crystal; symmetry; system; theory; remark; result
Pb(110)/CaZrO3(010) interface; -; -; ML-r2SCAN+rVV10 with HSE06 band edges; this method failed a lab check; n-type SBH 1.78 eV
amorphous SiO2/HfO2 with a mixed-oxide dipole layer (50% Ce, 50% Tb); -; -; ML-r2SCAN; "a learned potential made the glass; this method failed a lab check; the HfO2 is largely crystalline"; change in threshold voltage -0.455 V
amorphous Ge0.53As0.23S0.24; -; -; ML-r2SCAN with HSE06's shift; "a learned potential made the glass; this method failed a lab check"; predicted optical band gap (Tauc) 0.55 eV
NaCuMgTe2; P3m1; -; ML-r2SCANh; -; low-frequency dielectric constant 12.3
Y2Zr8Ti5Fe5; No. 65; -; ML-r2SCAN; -; predicted E_gap 0.00 eV
Ti2GaN(0001)/Nb(111); -; -; ML-r2SCAN+rVV10; this method failed a lab check; work of separation W_sep 4.02 J/m2
Mg3CdGa4Pt5 (4 1 0); No. 87; -; ML-RPBE; -; ΔE_O (RPBE) -0.06 eV
Si2Se; No. 63; H_i; an ML model of the study of a defect (r2SCAN+rVV10, against HSE06's band edges); further charges may be stable; defect formation energy (DFE) with E_F at the center of the band gap, under defect-favoring growth conditions 1.66 eV
amorphous Si15S34Te51; -; -; an ML model of a learned potential; -; ρ 4.04 g/cc
Sr2Ni(SO3)3; P-1; (001) surface, from the bulk band edges; ML-HSE06; -; IP 7.19 eV
N13H15PO7; No. 1; -; ML-r2SCAN+rVV10; -; conduction-band effective mass 16.1 m0
Cu15Si4(100)/ZrMo2O8(001) interface; -; -; ML-r2SCAN+rVV10 with HSE06 band edges; this method failed a lab check; n-type SBH 0.35 eV
amorphous SiZrOxNy (Si:Zr = 91:9, O:N = 75:25); -; -; ML-r2SCAN+rVV10; a learned potential made the glass; energy of formation ΔE_f -2.45 eV atom⁻¹
Sr3Pt3Sn; No. 63; -; ML-r2SCAN; -; Drude plasma frequency 2.98 eV
NaCr2; No. 227; -; ML-PBEsol + SOC; -; room-temperature resistivity 46.1 μΩ-cm
Gd10Mg2Zn2CdTe5S19; C2; -; ML-r2SCAN; -; bulk modulus B 57 GPa
Ba2Co2O5; No. 62; -; ML-HSE06; -; predicted E_gap 2.84 eV
RhSn2/Si(110) metal-semiconductor junction; -; -; ML-r2SCAN; -; energy per unit interface area 0.59 J/m2
Pb2B2O5; P1; -; ML-r2SCAN; -; bulk modulus B 41.1 GPa
HfFeGe; I4/mmm; neutral Hf vacancy, Hf-rich; ML-r2SCAN; -; defect formation enthalpy ΔH_f 3.51 eV
Ca3Ag7Zn4; C2/m; -; ML-r2SCAN; -; Drude plasma frequency 4.78 eV
amorphous As64Ta36 oxynitride with 8% N; -; -; ML-r2SCAN; a learned potential made the glass; predicted band gap including tail states 2.96 eV
GaP/In0.125Al0.875As0.9375P0.0625 grown on GaAs(001); -; -; ML-HSE06 + SOC; this method failed a lab check; electron barrier from GaP into In0.125Al0.875As0.9375P0.0625 0.11 eV
Au host with Hg solute at T = 800 K; -; -; ML-r2SCAN; -; ΔG_seg (bulk → GB) -0.25 eV